Machine-learning estimates, not calculations

{"compound": "InGaZnO4", "space_group": "P2/m", "system": "Ca_Zn-Lu_Ga complex, an ordered alloy", "method": "ML-estimated HSE06", "remark": "shallow levels aren't counted", "ε(+1/0) measured down from the conduction band edge [eV]": 2.81}
{"compound": "bixbyite Sc2O3", "system": "copper atom at an interstitial site next to interstitial nickel", "method": "ML-HSE06", "remark": "shallow levels aren't counted", "transition level below conduction band (+2/+1) [eV]": 2.55}
{"compound": "bixbyite Y2O3", "system": "nearest-neighbor pair of a Na atom at an interstitial site and a Fe_Y substitution", "method": "ML-HSE06", "remark": "shallow levels aren't counted", "-1/-2 transition level relative to the CBM (downward) [eV]": 0.04}
{"compound": "4H-SiC", "system": "B on the C sublattice and F at a site normally held by C on neighbouring sites", "method": "ML-HSE06", "remark": "shallow levels aren't counted", "+2/0 level below the conduction band minimum [eV]": 1.73}
{"compound": "fluorite CeO2", "system": "C_O-F_i pair", "method": "ML-predicted HSE06", "remark": "shallow levels aren't counted", "distance of the +5/+3 level below the conduction band [eV]": 1.67}
{"compound": "Cu2O", "space_group": "Pn-3m", "system": "nearest-neighbour pair of interstitial Be and an interstitial O atom", "method": "estimated HSE06", "remark": "shallow levels aren't counted", "+1/0 transition level relative to the CBM (downward) [eV]": 1.54}
{"compound": "anatase TiO2", "system": "Li replacing a Ti atom next to a missing Ti atom", "method": "estimated HSE06", "remark": "shallow levels aren't counted", "-1/-3 thermodynamic level below the CBM [eV]": 1.93}
{"compound": "alpha-Al2O3", "space_group": "R-3c", "system": "W_Al substitutional defect and Li on the Al sublattice side by side", "method": "estimated HSE06", "remark": "shallow levels aren't counted", "transition level below conduction band (+2/+1) [eV]": 7.86}